Ni<sub>9</sub>NOs<sub>2</sub> (space group P4/mmm, #123) / ML-r²SCAN / T<sub>D</sub> 430 K